{"compound": "Si4Ir5Pt(001)", "space_group": "P1", "method": "ML-r²SCAN", "adsorption energy of O by r2SCAN [eV]": -0.04}
{"compound": "CaZnC4(20-21)", "space_group": "P6/mmm", "method": "ML-BEEF-vdW, on RPBE's structures", "adsorption energy of H by BEEF-vdW [eV]": -0.36}
{"compound": "AgGeTe4(11-1)", "space_group": "P2_1/m", "method": "ML-r²SCAN", "adsorption energy of H by r2SCAN [eV]": 0.19}
{"compound": "RhAg(001)", "space_group": "P4/nmm", "method": "ML-RPBE", "adsorption energy of N by RPBE [eV]": 2.23}
{"compound": "Mn2Zn3(001)", "space_group": "I4/mmm", "method": "ML-r²SCAN", "adsorption energy of H2O by r2SCAN [eV]": -0.33}
{"compound": "triiron tetraselenide(11-20)", "space_group": "R-3", "method": "ML-RPBE", "adsorption energy of OOH by RPBE [eV]": 4.09}
{"compound": "SrAuSb(10-12)", "space_group": "P6_3/mmc", "method": "an ML model of the study of adsorption in HSE06+D4 (starting from r2SCAN's structures)", "adsorption energy of O by HSE06+D4 [eV]": 0.00}
{"compound": "Hf4GaSiC2(0001)", "space_group": "P-6m2", "method": "an ML model of the study of adsorption in HSE06 (starting from r2SCAN's structures)", "adsorption energy of CO by HSE06 [eV]": -3.20}
{"compound": "Ba3Ag4In7", "space_group": "C2/m", "system": "(131) surface", "method": "an ML model of the study of adsorption in HSE06 (starting from r2SCAN's structures)", "adsorption energy of H by HSE06 [eV]": -0.12}
{"compound": "V4GeSi7", "space_group": "I212121", "system": "(312) surface", "method": "ML-BEEF-vdW, on RPBE's structures", "adsorption energy of H by BEEF-vdW [eV]": -0.17}
{"compound": "Mo2In2N(0001)", "space_group": "P6_3/mmc", "method": "an ML model of the study of adsorption in HSE06+D4 (starting from r2SCAN's structures)", "adsorption energy of C by HSE06+D4 [eV]": 3.89}
{"compound": "Sc2Mn4Ga3C3(510)", "space_group": "C2/c", "method": "ML-r²SCAN", "adsorption energy of H by r2SCAN [eV]": -0.75}
{"compound": "MoCoB(210)", "space_group": "Pnma", "method": "ML-RPBE", "adsorption energy of N by RPBE [eV]": -0.86}
{"compound": "Hf2TiN3(110)", "space_group": "I4/mmm", "method": "ML-r²SCAN", "adsorption energy of H by r2SCAN [eV]": -0.52}
{"compound": "CdAl(01-12)", "space_group": "P-3m1", "method": "ML-r²SCAN", "adsorption energy of NH3 by r2SCAN [eV]": -0.63}
{"compound": "In3Co3Ni3Ge4(011)", "space_group": "C222", "method": "ML-RPBE", "adsorption energy of H by RPBE [eV]": -0.26}